Within ML-r²SCAN with HSE06 band edges, the interface between V2AlC and AlGaN2 (10-10) (remark: this method failed a lab check) is found to have an Ec − EF at the interface of 1.7 eV.

CaCo2VO6 (No. 14) was studied in ML-r²SCAN+U and HSE06, where its static dielectric constant equals 20.

The (001) surface of MnIr32Rh15 (No. 8) was studied in ML-r2SCAN, where its specific surface energy equals 2.8 J m⁻².

bilayer Hf3S2 was studied in ML-r²SCAN+rVV10 (remark: this method failed a lab check), where its work of adhesion equals 0.50 J m⁻².

Within ML-r2SCAN, SrSmSc2Si2 (No. 83) is found to have a bare plasma frequency ωpl of 1.6 eV.

a-SiO2/(Y,Rb)Ox/a-HfO2 (Y:Rb = 75:25 in the interlayer) was studied in ML-r2SCAN (remark: a learned potential made the glass; this method failed a lab check; the HfO2 is largely crystalline), where its change in threshold voltage equals -0.87 V.

Within ML-HSE06, Ca6Sc3AgPd6Ru2 (Pm) is found to have an estimated band gap of 0.0 eV.

Rb2KAlAs2 (No. 72) was studied in ML-r²SCAN+rVV10, where its electron effective mass equals 0.19 m_e.